Estimates, from a fitted model

For each compound: ML-estimated average atomic volume [Å³]; ML-estimated bulk modulus B [gigapascals]; ML-estimated elastic modulus [GPa]; ML-estimated highest phonon frequency [cm⁻¹]; ML-estimated thermal conductivity [W m⁻¹ K⁻¹]
K2ZnInF7 = 14.89 55 65 554 2.25
monoclinic GeH8Ba4Br2O2 (space group #15) = 17.84 27.8 39.8 2011 1.10
orthorhombic Nd0.1Pr0.9C6N9 (space group #63) = 14.44 37.1 44.3 2508 4.61
FeCl8C2NSBr5 = 27.3 9.5 12.3 1278 0.92
Rb3Mo2I9 (space group P63/mmc) = 39.3 13.3 17.5 202 0.67
Cr3Zr8F24 = 14.15 64 85 574 2.47
CuTe4H2Ba6O20 = 14.32 76 93 1322 1.94
TbFe4Ga8 = 15.10 115 160 289 10.1
AlCuS = 16.84 72 91 441 2.98
KSr3Ca4V7Cu3O28 = 13.95 73 89 950 2.17
Ba3AuS4Cl = 28.3 39.9 44.0 427 0.75
YAlTeO6 = 11.76 161 214 759 6.7
Rb3Pd2F7 (space group Cmce) = 18.77 28.9 31.3 521 1.39
Hg2NCl2 = 22.9 34.1 31.2 728 0.78
Hf6V4Si7N3 = 14.09 183 307 548 10.8
AlTbSeCl4 = 27.5 22.5 27.7 471 0.83